Output of a DFT surrogate (not simulated directly):

| Formula | Space group | Case | Method | Remark | Result |
|---|---|---|---|---|---|
| amorphous Mg oxide | - | - | an ML model of a learned potential | - | volumetric mass density 2.92 g cm⁻³ |
| Ru(10-10)/1L Bi2Te3 | - | - | ML-r2SCAN+rVV10 | - | unrelaxed W_sep 3.34 J m⁻² |
| monoclinic Cu2Ge2PdO9 | P21/c, No. 14 | (11-1) face, from the bulk band edges | ML-r2SCAN | - | ionization potential (IP) 7.35 eV |
| Sr2CaSb2 | Ibam | (211) surface, from the bulk band edges | ML-r2SCAN | - | ionization potential (IP) 3.24 eV |
| amorphous SiO2/HfO2 interface modified by an oxide layer of 75 at.% Sn and 25 at.% Ba on a cation basis | - | - | ML-r2SCAN | a learned potential made the glass; this method failed a lab check; the HfO2 is largely crystalline | gate threshold voltage shift -0.442 V |
| Ba0.5Sr0.5Zr0.75Ti0.25O3/PbZr0.5Sn0.5O3 on K0.5Ag0.5TaO3(001) | - | - | an ML model of a dielectric-dependent hybrid with spin–orbit coupling | this method failed a lab check | conduction band lineup (PbZr0.5Sn0.5O3 measured from Ba0.5Sr0.5Zr0.75Ti0.25O3) -0.40 eV |
| cubic Fe12Ti12N5 | F-43m, No. 216 | (110) face | ML-r2SCAN | - | H adsorption energy (r2SCAN) -1.19 eV |
| hexagonal Ba3FeO3P | P63/mmc, No. 194 | vacancy on the oxygen sublattice | ML-r2SCAN with HSE06 band edges | further charges may be stable | (0/+) donor level above the valence band 0.80 eV |
| monoclinic Th3CuSc3 | Pm, No. 6 | - | ML-r2SCAN | - | shear modulus 29.7 GPa |
| InGaAs (87.5% In)/InAsP (56.25% P) heterostructure (substrate: GaSb(001)) | - | - | ML-HSE06 with spin–orbit coupling | this method failed a lab check | valence band lineup (In0.875Ga0.125As measured from InAs0.4375P0.5625) 0.16 eV |
| InGaP2(110) contacted by ZrVSi | - | - | ML-r2SCAN with HSE06 band edges | this method failed a lab check | Φ_Bn 0.75 eV |
| F-terminated diamond(111) contacted by YAu | - | - | ML-r2SCAN | - | interface energy E_int -5.21 J m⁻² |
| orthorhombic AlHf4C2 | Cmcm, No. 63 | neutral vacancy on the carbon sublattice, C-rich | ML-r2SCAN | - | ΔE_f 2.90 eV |
| VSe2/1L Sb2Te3 | - | - | ML-r2SCAN+rVV10 with HSE06 band edges | this method failed a lab check | Φ_Bn 0.42 eV |
| cubic VLi3Se4 | P-43m, No. 215 | neutral vacancy on the lithium sublattice, Li-rich | ML-r2SCAN+rVV10 | - | ΔE_f 3.10 eV |
| cubic lithium orthoniobate (Li3NbO4) | I-43m, No. 217 | gold-on-niobium substitution | ML-r2SCAN with HSE06 band edges | further charges may be stable | (0/+) donor level above the valence band 1.54 eV |
| melt-quenched amorphous Fe–Sc–Zr–Al (58 at.% Fe, 26 at.% Sc, 11 at.% Zr and 5 at.% Al) | - | - | ML-r2SCAN | a learned potential made the glass | volumetric mass density 5.68 g cm⁻³ |
| rhombohedral NiPdF6 | R-3, No. 148 | - | ML-r2SCAN and HSE06 | - | static dielectric constant ε_0 5.15 |
| orthorhombic SrN6(113)/rock-salt NdS(100) interface | - | - | ML-r2SCAN+rVV10 | this method failed a lab check | ideal work of separation 0.75 J m⁻² |
| trigonal Ga3CeLi3Si3As5 | P-3m1, No. 164 | (0001) face, from the bulk band edges | ML-HSE06 | - | ionization potential (IP) 3.17 eV |
| tetragonal Ga2AsP(112) [zincblende (110)] deposited on hexagonal ZnO(11-20) | - | - | ML-r2SCAN+rVV10 with HSE06 band edges | - | valence band lineup (Ga2AsP measured from ZnO) 1.94 eV |
| monoclinic TiB4O8 | C2/c, No. 15 | - | ML-r2SCAN, quasi-harmonic to first order | - | mean linear thermal expansion coefficient at 300 K from r2SCAN 4.4 ppm/K |
| amorphous As29Se37S34 | - | - | ML-r2SCAN | a learned potential made the glass | static k value 8.9 |
| tetragonal YNa2ClF8 | I4/mcm, No. 140 | - | ML-HSE06 | - | estimated band gap 5.19 eV |
| cubic Ni3Co2Fe2Mg3Ge6 | Pm-3m, No. 221 | paired Co-on-Ge and Ge-on-Co antisites, charge: 0 | ML-r2SCAN | - | E_f (close antisite pair) 1.23 eV |
| Rh(111) in contact with Li3PO4(110) | - | - | ML-r2SCAN+rVV10 with HSE06 band edges | - | Φ_Bn 4.88 eV |
| glassy Si–Sb–Se (4 at.% Si, 56 at.% Sb and 40 at.% Se) | - | - | ML-r2SCAN+rVV10 | a learned potential made the glass | E-modulus 23.5 GPa |
| orthorhombic Ga5Be2Y | Immm, No. 71 | - | ML-r2SCAN | - | K_0 81 GPa |
| amorphous Zr0.7Ta0.3O2.15 on GaN | - | - | ML-r2SCAN with hybrid band edges | a learned potential made the glass; this method failed a lab check | conduction-edge offset (barrier for electrons) 1.31 eV |
| monoclinic W3CoFe3 | Pm, No. 6 | (100) face | ML-r2SCAN | - | surface formation energy 2.86 J m⁻² |
| hexagonal Pt2Pd3Sr | P6/mmm, No. 191 | - | ML-r2SCAN | - | plasma energy 4.66 eV |
| tetragonal RbHf3 | I4/mmm, No. 139 | (105) face | ML-r2SCAN | - | electron work function 2.45 eV |